Estimates, from a fitted model

ML-estimated work function [eV]:
Ni12Dy2As7 | 4.42
Pd4Pt4Zr3 | 4.77
La0.3Pt0.7B6 | 4.43
CeTm2AsRh | 2.73
SnP2Se6 | 4.82
Cs2SeI6 | 5.05
AuSrSeF | 4.76
ZnBa3O | 2.44
Fe17S18 | 5.08
Sr0.23La0.77B6 | 2.53
SrCdSi | 3.07
K2CF6 | 4.85
Sr2PI | 3.54
MnSi4 | 4.64
GeO | 5.52
TlYTe8As8Se6 | 5.11
Si2Mg | 4.29
MnPtO2 | 4.89
Zr3B2 | 3.66
CH6NGeBr3 | 4.78
ZrTe0.74Se1.26 | 5.15
AlLiBr4 | 5.01
YGe6 | 4.35
Bi2Fe2Rb | 2.19